ML estimates for materials that may not exist (not calculations).

[ML-DFT (r2SCAN)] tetragonal CaPdZn₆ (#123): states at Fermi level = 0.39 per eV per atom
[ML-DFT (r2SCAN)] tetragonal Sc₂ZrAl (#123): resistivity times mean free path along best axis = 14 ×10⁻¹⁶ Ω m²
[ML-DFT (r2SCAN)] triclinic Na₂Mo₂S₃ (#2): elastic constant (C11) = 82 GPa
[ML-hybrid DFT (HSE06)] tetragonal Pb₂SrZr₂O₇ (#139): birefringence = 0.04
[ML-r²SCAN+rVV10 and r²SCAN] SOF2 (P21): largest thickness coupling k2 = 5.0 %
[ML-DFT (r2SCAN)] VPdRu2 (I4/mmm): largest spin moment within a sphere = 0.7 μB
[ML-r²SCAN+rVV10] Y2Cd2Se5 (P4/nmm): net moment = 0.00 μB per atom
[ML-r²SCAN with spin–orbit coupling] cubic Al₈PAs₇ (#216): valence spin splitting = 0.0 meV
[ML-DFT (r2SCAN)] orthorhombic BaLi₂Se₂ (#70): electron density of states mass = 0.7 m_e
[ML-DFT (r2SCAN)] monoclinic BaGeS₂ (#6): largest thickness coupling k2 = 1.2 %
[ML-r²SCAN+rVV10] stannite Cu₂MgSnSe₄: zero point energy = 28 meV/atom
[ML-r²SCAN+U] Ca2TiTaO6 (P21/m): vibrational free energy (200 K) = 53 meV/atom
[ML-DFT (r2SCAN)] triclinic Na₂Sm₅Hf₃N₉ (#1): density = 8.9 g/cm³
[ML-r²SCAN+rVV10 shifted to the HSE06 gap] Rb3La3HfSe4S4 (Cm): Abbe number = 10
[ML-DFT (r2SCAN)] tetragonal Sr₂PdGa₂Sn₄ (#139): cohesive energy with spin-orbit coupling = 3.3 eV/atom
[ML-DFT (r2SCAN)] orthorhombic Ra₂HgF₆ (#71): predicted band gap with spin-orbit coupling = 3.4 eV